{"formula": "a-BO₀.₈₁N₀.₄₆", "xc": "ML-r2SCAN+rVV10", "remark": "a learned potential made the glass", "density [g/cm³]": 2.05}
{"formula": "amorphous C62B13Co25", "xc": "ML-r²SCAN", "remark": "a learned potential made the glass", "density [g/cm³]": 5.63}
{"formula": "a-Ta₀.₆₆Ba₀.₂₃Ca₀.₁₁O₁.₆N₀.₂₆", "xc": "ML-r2SCAN+rVV10", "remark": "a learned potential made the glass", "density [g/cm³]": 7.04}
{"formula": "a-Ga₂O₃–In₂O₃–SnO₂ (61.6 mol% Ga₂O₃, 17 mol% In₂O₃, 21.4 mol% SnO₂)", "xc": "ML-r2SCAN+rVV10", "remark": "a learned potential made the glass", "density [g/cm³]": 5.82}